{"formula": "V₃Ge on top of InAlAs₂(001)", "xc": "ML-r2SCAN with HSE06 band edges", "remark": "this method failed a lab check", "electron barrier [eV]": 0.61}